Properties predicted by machine learning (not first-principles results).

We ran ML-r²SCAN on the (101) surface of Bi3NbO7 [P-1] (from the bulk band edges) and found that its ionization energy is 5.50 eV.
When the (211) surface of Mg₃CdO₄ [I4/mmm, tetragonal] (from the bulk band edges) is calculated with ML-r²SCAN, the ionization energy is 4.45 eV.